Estimates for ideal, clean interfaces

We ran ML-predicted r²SCAN+rVV10 on Cmc21 Gd3GaO6(110) on Pbcm PbO(100) and found that its work of separation is 0.46 J/m².